{"compound": "NiV on amorphous HfO2", "method": "ML-r2SCAN", "remark": "a learned potential made the glass; this method failed a lab check", "effective metal work function [eV]": 4.01}
{"compound": "largely disordered CaCd on amorphous ZrO2 with 4.5 O/nm² between them", "method": "ML-r2SCAN", "remark": "a learned potential made the glass; this method failed a lab check", "effective metal work function [eV]": 3.57}
{"compound": "OsAl/a-HfO₂", "method": "ML-r2SCAN", "remark": "a learned potential made the glass; this method failed a lab check", "effective metal work function [eV]": 3.78}
{"compound": "RhSc/a-HfO₂", "method": "ML-r2SCAN", "remark": "a learned potential made the glass; this method failed a lab check", "effective metal work function [eV]": 3.61}
{"compound": "crystalline Sr₃WC₄/a-ZrO₂", "method": "ML-r2SCAN", "remark": "a learned potential made the glass; this method failed a lab check", "effective metal work function [eV]": 3.56}
{"compound": "AlIr/a-ZrO₂, with 4.5 interfacial O atoms per nm²", "method": "ML-r2SCAN", "remark": "a learned potential made the glass; this method failed a lab check", "effective metal work function [eV]": 4.36}
{"compound": "crystalline TiZrC₂/a-HfSiO₄, with 7 interfacial O atoms per nm²", "method": "ML-r2SCAN", "remark": "a learned potential made the glass; this method failed a lab check", "effective metal work function [eV]": 4.03}
{"compound": "crystalline Ti₃Sr/a-Al₂O₃", "method": "ML-r2SCAN", "remark": "a learned potential made the glass; this method failed a lab check", "effective metal work function [eV]": 3.18}
{"compound": "Be₃Mn/a-HfSiO₄", "method": "ML-r2SCAN", "remark": "a learned potential made the glass; this method failed a lab check", "effective metal work function [eV]": 3.97}
{"compound": "SiRu/a-HfO₂", "method": "ML-r2SCAN", "remark": "a learned potential made the glass; this method failed a lab check", "effective metal work function [eV]": 4.09}
{"compound": "Ru₃Hf/a-ZrO₂", "method": "ML-r2SCAN", "remark": "a learned potential made the glass; this method failed a lab check", "effective metal work function [eV]": 4.20}
{"compound": "RuBe/a-Al₂O₃", "method": "ML-r2SCAN", "remark": "a learned potential made the glass; this method failed a lab check", "effective metal work function [eV]": 4.26}
{"compound": "largely disordered Pt₃Zn/a-SiO₂", "method": "ML-r2SCAN", "remark": "a learned potential made the glass; this method failed a lab check", "effective metal work function [eV]": 4.96}
{"compound": "RuTi/a-SiO₂", "method": "ML-r2SCAN", "remark": "a learned potential made the glass; this method failed a lab check", "effective metal work function [eV]": 3.91}
{"compound": "BaOs/a-ZrO₂, with 2 interfacial O atoms per nm²", "method": "ML-r2SCAN", "remark": "a learned potential made the glass; this method failed a lab check", "effective metal work function [eV]": 3.47}
{"compound": "crystalline NbWC2 on amorphous ZrO2", "method": "ML-r2SCAN", "remark": "a learned potential made the glass; this method failed a lab check", "effective metal work function [eV]": 4.10}
{"compound": "crystalline Hf₃W/a-HfO₂, with 4.5 interfacial O atoms per nm²", "method": "ML-r2SCAN", "remark": "a learned potential made the glass; this method failed a lab check", "effective metal work function [eV]": 3.58}
{"compound": "WZr/a-ZrO₂, with 4.5 interfacial O atoms per nm²", "method": "ML-r2SCAN", "remark": "a learned potential made the glass; this method failed a lab check", "effective metal work function [eV]": 3.70}
{"compound": "largely disordered Sc₃V/a-HfO₂, with 2 interfacial O atoms per nm²", "method": "ML-r2SCAN", "remark": "a learned potential made the glass; this method failed a lab check", "effective metal work function [eV]": 3.42}
{"compound": "crystalline IrMo/a-Al₂O₃", "method": "ML-r2SCAN", "remark": "a learned potential made the glass; this method failed a lab check", "effective metal work function [eV]": 4.77}
{"compound": "AgSr/a-Al₂O₃", "method": "ML-r2SCAN", "remark": "a learned potential made the glass; this method failed a lab check", "effective metal work function [eV]": 3.28}
{"compound": "Pt₃Hf/a-Al₂O₃", "method": "ML-r2SCAN", "remark": "a learned potential made the glass; this method failed a lab check", "effective metal work function [eV]": 4.83}
{"compound": "AgSr/a-ZrO₂", "method": "ML-r2SCAN", "remark": "a learned potential made the glass; this method failed a lab check", "effective metal work function [eV]": 3.54}
{"compound": "largely disordered Ti₃Tl/a-HfO₂", "method": "ML-r2SCAN", "remark": "a learned potential made the glass; this method failed a lab check", "effective metal work function [eV]": 3.66}